Estimates for ideal, clean interfaces

- P6/mmm YCu5(0001) on Fm-3m Au(111): surrogate r2SCAN+rVV10 work per unit area to separate the interface into two free surfaces 3.34 J m⁻²
- cubic Na(100) on cubic BAs(100): surrogate r2SCAN+rVV10 (remark: this method failed a lab check: work of separation) work per unit area to separate the interface into two free surfaces 1.09 J m⁻²
- Fd-3m YRh2(111) on R-3c NdAlO3(0001): surrogate r2SCAN+rVV10 (remark: this method failed a lab check: work of separation) work per unit area to separate the interface into two free surfaces 2.1 J m⁻²
- cubic ZnTe(100) on tetragonal ZnAl2Te4(100): surrogate r2SCAN+rVV10 work per unit area to separate the interface into two free surfaces 1.07 J m⁻²
- hexagonal AlB2(10-12) on trigonal Ta2C(10-10): surrogate r2SCAN+rVV10 work per unit area to separate the interface into two free surfaces 4.73 J m⁻²
- rhombohedral TlSbTe2(0001) on monoclinic Zn2V2O7(110): surrogate r2SCAN+rVV10 work per unit area to separate the interface into two free surfaces 0.3 J m⁻²
- cubic Mo3Ge(100) on trigonal ZrTe2(0001): surrogate r2SCAN+rVV10 work per unit area to separate the interface into two free surfaces 1.69 J m⁻²
- Pm-3m ScPt3(110) on I4/mmm In(001): surrogate r2SCAN+rVV10 work per unit area to separate the interface into two free surfaces 3.47 J m⁻²
- I4/mmm TiGa3(001) on Pnma GdScO3(100): surrogate r2SCAN+rVV10 (remark: this method failed a lab check: work of separation) work per unit area to separate the interface into two free surfaces 1.58 J m⁻²
- cubic Pt(100) on TiO2(101) [P42/mnm]: surrogate r2SCAN+rVV10 (remark: this method failed a lab check: work of separation) work per unit area to separate the interface into two free surfaces 1.6 J m⁻²
- cubic DyH2(111) on tetragonal K2UO4(001): surrogate r2SCAN+rVV10 (remark: this method failed a lab check: work of separation) work per unit area to separate the interface into two free surfaces 0.56 J m⁻²
- hexagonal Tm(10-10) on tetragonal Mo2B(001): surrogate r2SCAN+rVV10 work per unit area to separate the interface into two free surfaces 3.72 J m⁻²